Output of a DFT surrogate for possibly hypothetical materials:

orthorhombic Ag2BaSe2 in Pnma by ML-HSE06 with spin-orbit coupling where it matters, averaged at 300 K, over all directions -> mean hole mass in HSE06 0.63 mₑ
orthorhombic Mn2Na4O5 in Iba2 by ML-r²SCAN+U -> hole mass 9.2 m_e
orthorhombic Ca3FeGe2O8 in Pmc21 by ML-r²SCAN+U -> hole mass 23.2 m_e
monoclinic Ac2NaO6Ta in Cc by ML-r²SCAN -> hole mass 5.4 m_e
monoclinic BaF10S2 in C2/c by ML-r²SCAN+rVV10 -> hole mass 10.3 m_e
Mg3Al3P5 in P-1 by an ML model of a calculation of effective masses (r²SCAN on HSE06's structure, without spin-orbit coupling) -> mean hole mass 0.83 mₑ
monoclinic Cl4F2Sr2U in C2/m by ML-r²SCAN+rVV10 -> hole mass 16.0 m_e
RbPtPaO3 in Cmcm by ML-r²SCAN+rVV10 -> hole mass 1.31 m_e
Bi2CuO4 in I4/mmm by ML-r²SCAN -> hole mass 0.73 m_e
C12H20MnN6O8S2 in C2/m by ML-r²SCAN+rVV10 -> hole mass 16.5 m_e
monoclinic Ba14Br5F35Y4 in P21 by ML-r²SCAN -> hole mass 12.4 m_e
monoclinic BrFeO3Te in P21/c by ML-r²SCAN+rVV10 -> hole mass 3.4 m_e